Neural-network predictions for real and hypothetical materials (not first-principles results)

formula  symmetry  method  average electron effective mass [m_0]
C₁₅H₁₉NO₃S  P1̄  ML-r2SCAN+rVV10  7.9
CsK₂CdBr₅  Immm  ML-r2SCAN+rVV10  0.45
Ba2AcNbO6  Aem2  ML-r²SCAN  1.00
Ca2VO(PO4)2  Cc  ML-r2SCAN+U  4.3
Y₂Sc₄MnFe₂O₁₄  Pnma  ML-r2SCAN+U  6.6
CuCo2(VO4)2  P-1  ML-r2SCAN+U  9.2
BaCaGeS₄  P2₁/m  ML-r2SCAN+rVV10  0.83
CuMgMn3O8  P2/m  ML-r2SCAN+U  2.46
Pa₂N₃F  C2/m  ML-r2SCAN+rVV10  5.2
AgNiF₄  I4₁md  ML-r²SCAN  2.9
FeGe₄O₄·4H₂O  Cmcm  ML-r2SCAN+rVV10  1.29
C16H10HgCl4O2  P-4  ML-r2SCAN+rVV10  3.3
Sc4OsCl4  C2/c  ML-r2SCAN+rVV10  4.1
CsK₄LiTlBr₇  Pnma  ML-r2SCAN+rVV10  1.41
MgZnPtO₄  Imma  ML-r²SCAN  0.59
EuLu₂HfAg₂F₁₄  Pccn  ML-r²SCAN  0.68